ML-r2SCAN+rVV10 gives Cu4Sr3La [P3m1, no. 156] an estimated energy band gap of 0.0 eV.
ML-r2SCANh gives Al7B21As4O48 [P21] an E_form of -2.6 eV/atom.